Surrogate-model predictions

α-Al2O3, Li in place of one Al atom paired with a Sn_Al substitution / ML-HSE06 / binding energy in the neutral charge state 5.56 eV
LaAlO3 (R-3c), Au migration by the interstitial mechanism, rhombohedral, charge -1 / surrogate HSE06 / migration barrier 1.06 eV
BN, interstitial Pt in charge state +2, zinc-blende / ML-r2SCAN / migration barrier 2.47 eV
4H-SiC (P63mc), Si substituting for C directly beside the V_C defect / estimated HSE06 (remark: shallow levels aren't counted) / distance of the +1/0 level below the conduction band 1.62 eV
HfZrO4 (Pc), nearest-neighbor pair of substitutional W on the Hf sublattice and Ti replacing a Hf atom, an ordered alloy / ML-predicted HSE06 / binding energy (positive if they attract) (Ti_Hf(+2) + W_Hf(+2) → Ti_Hf–W_Hf(+4)) -0.16 eV
cubic Y2O3, zinc on the yttrium site beside tungsten at an yttrium site / ML-estimated HSE06 / fixed-charge binding energy for W_Y(+1) + Zn_Y(-1) → W_Y–Zn_Y(0) 0.65 eV
WSe2 (P63/mmc), Ti(i) in the +1 charge state, bulk 2H / estimated HSE06 / migration barrier 1.47 eV
zinc-blende InP (F-43m), complex of aluminum replacing an indium atom and interstitial oxygen / ML-estimated HSE06 / binding energy for Al_In(0) + O_i(0) → Al_In–O_i(0) 0.4 eV
zinc-blende ZnTe, C on the Te site paired with a Te vacancy, q = -2 / ML-estimated r2SCAN / activation energy for migration 2.15 eV
zinc-blende CdTe, Ca_Cd-P_Cd pair / ML-predicted HSE06 / binding energy (positive if they attract) (Ca_Cd(0) + P_Cd(+1) → Ca_Cd–P_Cd(+1)) 0.27 eV
sinoite (Si2N2O), As on O's site next to Mg on Si's site / ML-estimated HSE06 / binding energy (positive if they attract) (As_O(0) + Mg_Si(0) → As_O–Mg_Si(0)) 3.23 eV
alpha-SnO, Nb on Sn's site next to Nb on Sn's site / surrogate HSE06 / fixed-charge binding energy for Nb_Sn(+1) + Nb_Sn(+1) → Nb_Sn–Nb_Sn(+2) -0.15 eV
tetragonal ZrO2, diffusing Ta interstitials with charge +5 / ML-r2SCAN / migration enthalpy 2.6 eV
β-Ga2O3, Ca_Ga-Mg_Ga pair / ML-HSE06 (remark: shallow levels aren't counted) / ε(-1/-2) referenced to the valence band edge 1.47 eV
In2O3 (Ia-3), molybdenum migration by the vacancy mechanism, bixbyite, on In's site, paired with a vacancy of In, charge 0 / surrogate HSE06 / activation energy for migration 3.2 eV
rutile SnO2, +1 state of Re_int / estimated r2SCAN / long-range migration barrier 1.85 eV
diamond cubic Si (Fd-3m), In replacing a Si atom paired with Ti on the Si site / ML-predicted HSE06 / binding energy at E_F = the valence band's top 0.5 eV
zinc-blende GaP, C on P's site next to Mg on Ga's site / surrogate HSE06 / binding energy evaluated at the conduction band's bottom -0.36 eV
quartz-type GeO2, Mn interstitial beside a missing Ge atom / ML-HSE06 / binding energy of the neutral pair 6.07 eV
SiGe, ordered as zinc blende (the real alloy is random), Be on Si's site next to a vacancy of Ge / ML-HSE06 / binding energy of the pair in charge state -2 0.59 eV
fluorite CaF2, Na_Ca substitutional defect in the first coordination shell of W occupying one Ca site / surrogate HSE06 (remark: shallow levels aren't counted) / +2/+1 level relative to the VBM 0.59 eV
zinc-blende ZnSe (F-43m), substitutional Sr on the Zn sublattice paired with W replacing a Zn atom / ML-estimated HSE06 / defect-pair binding energy for Sr_Zn(0) + W_Zn(+2) → Sr_Zn–W_Zn(+2) 0.11 eV
monoclinic HfO2 (P21/c), Re on Hf's site next to Zr on Hf's site / ML-predicted HSE06 (remark: shallow levels aren't counted) / transition level above valence band (+2/+1) 2.56 eV
tungstenite (WS2) (P63/mmc), Ag at a W site next to Y substituting for W / ML-predicted HSE06 (remark: shallow levels aren't counted) / -1/-2 charge-state transition energy above the VBM 0.79 eV